# Surrogate-model predictions for known or invented materials (not simulated directly)

Fe5Rh3 [Im-3m] | ML-PBEsol | ρ(300 K) 4.01 μΩ-cm
La₂Al₂₄Zn₁₅Ag₃Rh [P2₁/m] | ML-PBEsol + SOC | ρ(300 K) 23.9 μΩ-cm
MnFeGa [Pnma] | ML-PBEsol | ρ(300 K) 29.2 μΩ-cm
Ru₃Ti₂Ga [P6/mmm] | ML-r2SCAN | ρ(300 K) 36.1 μΩ-cm
CuAl₂Se₄ [I-42m] | ML-r2SCAN | ρ(300 K) 57 μΩ-cm
AlZn₈Au₂ [P4/mmm] | ML-r2SCAN | ρ(300 K) 10.6 μΩ-cm
SmIrGe2 [Immm] | ML-r2SCAN | ρ(300 K) 45.0 μΩ-cm
Co2AlC9 [P1] | ML-r2SCAN | ρ(300 K) 50 μΩ-cm